# A fitted model's guesses (not first-principles results)

[ML-r2SCAN, against HSE06's band edges] Ga3O3N (Ima2), I on O's site: deepest defect level measured from the nearest band edge = 0.448 eV